ML estimates for real and hypothetical materials (not simulated directly).

| crystal | space group | method | index of refraction n for 589 nm light |
|---|---|---|---|
| Sr₆MnS₈ | Fm3̄m, #225 | ML-r2SCAN+U shifted to the HSE06 gap | 2.6 |
| Li₆Ge₂O₇ | P2₁, #4 | ML-r2SCAN shifted to the HSE06 gap | 1.7 |
| TlFe(CO₃)(SeO₃) | P1, #1 | ML-r2SCAN+U shifted to the HSE06 gap | 2.0 |
| NaScGeO₄ | Pnma, #62 | ML-r2SCAN shifted to the HSE06 gap | 1.8 |
| Fr₂Li₃Br₅ | C2/m, #12 | ML-r2SCAN shifted to the HSE06 gap with spin–orbit coupling | 1.8 |
| AcMgGeBr | R-3m | ML-r2SCAN+rVV10 shifted to the HSE06 gap | 4.0 |
| CsNa(SH)2 | I4/m | ML-r2SCAN shifted to the HSE06 gap | 1.8 |
| Sr₂ZnBiN | P2₁/m, #11 | ML-r2SCAN shifted to the HSE06 gap with spin–orbit coupling | 3.7 |
| LiBaSbS₃ | Pbam, #55 | ML-r2SCAN+rVV10 shifted to the HSE06 gap | 2.5 |
| BaThO3 | Pnma | ML-r2SCAN shifted to the HSE06 gap | 2.0 |
| Na2MoO2F4 | Ama2 | ML-r2SCAN shifted to the HSE06 gap | 1.6 |
| Li₂Y₂B₂TeO₁₀ | P2₁/c, #14 | ML-r2SCAN shifted to the HSE06 gap | 1.8 |
| Tl₂Cd₂GaPd₂Cl₆F₇ | P1̄, #2 | ML-r2SCAN shifted to the HSE06 gap | 1.9 |
| C₉H₁₀N₄O₄ | P1̄, #2 | ML-r2SCAN+rVV10 shifted to the HSE06 gap | 1.9 |
| Th₂Ga₂FePo₅Te₃ | C2/c, #15 | ML-r2SCAN shifted to the HSE06 gap | 4.4 |
| KAsF6 | Ia-3 | ML-r2SCAN shifted to the HSE06 gap | 1.4 |
| Zr₂(CN₂)N₂ | P3̄m1, #164 | ML-r2SCAN shifted to the HSE06 gap | 2.5 |
| Ba₂LiLuF₁₂ | P2₁2₁2₁, #19 | ML-r2SCAN shifted to the HSE06 gap | 1.8 |
| AuTeBr₆ | Pnc2, #30 | ML-r2SCAN+rVV10 shifted to the HSE06 gap | 2.9 |
| Sr₂TiO₃F | P1̄, #2 | ML-r2SCAN+U shifted to the HSE06 gap | 2.1 |
| SrY₂Se₄ | P2/m, #10 | ML-r2SCAN+rVV10 shifted to the HSE06 gap | 2.6 |
| ZnFePO₄ | P1̄, #2 | ML-r2SCAN+U shifted to the HSE06 gap | 1.8 |
| CaNH | P6/m, #175 | ML-r2SCAN shifted to the HSE06 gap | 2.0 |
| SrAc2SnO6 | R3 | ML-r2SCAN shifted to the HSE06 gap | 2.0 |
| ordered NaI₀.₅Cl₀.₅ | I4̄2d, #122 | ML-r2SCAN+rVV10 shifted to the HSE06 gap | 1.7 |
| Cs₂ThUO₆ | Fm3̄m, #225 | ML-r2SCAN shifted to the HSE06 gap | 2.1 |
| NH₄In₄IBr₄ | P2₁/m, #11 | ML-r2SCAN+rVV10 shifted to the HSE06 gap | 2.5 |
| C₆H₁₀N₃O₆AsZn | P1̄, #2 | ML-r2SCAN+rVV10 shifted to the HSE06 gap | 1.7 |
| Na₂Tl₂USe₆ | C2/m, #12 | ML-r2SCAN shifted to the HSE06 gap | 3.1 |
| Au₇SnRuSb₇F₄₈ | P1, #1 | ML-r2SCAN+rVV10 shifted to the HSE06 gap | 1.7 |
| ordered Cs₀.₈K₀.₂I | I4/mmm, #139 | ML-r2SCAN+rVV10 shifted to the HSE06 gap | 1.7 |
| Y₂MnSnSe₅ | Cmc2₁, #36 | ML-r2SCAN+rVV10 shifted to the HSE06 gap | 3.8 |